Learned estimates of DFT results for real and hypothetical materials (not calculations)

- B impurity in Al at T = 500 K: ML-DFT (r2SCAN) free energy of segregation to grain boundaries -0.8 eV